A fitted model's guesses for known or invented materials (not first-principles results)

Formula  Functional  Interface energy [J/m²]
GaP(100)–Nb3Pt interface  ML-r²SCAN  0.53
H-terminated diamond(110)–ScPt interface  ML-r²SCAN  0.38
CdZnTe2(001)–Au interface  ML-r²SCAN  0.62
BP(110)–Tl interface  ML-r²SCAN  1.77
4H-SiC(000-1)–TiZn2 interface  ML-r²SCAN  1.18
TiNi2Ga on SiGe(110)  ML-r²SCAN  0.53
ZrGa on Ga2AsP(110)  ML-r²SCAN  0.20
Mo on AlN(000-1)  ML-r²SCAN  2.90